Surrogate-model predictions

## quartz-type GeO2, germanium vacancy paired with a sodium atom at an interstitial site
ML-predicted HSE06 results
complex binding energy for total charge +1: 0.74 eV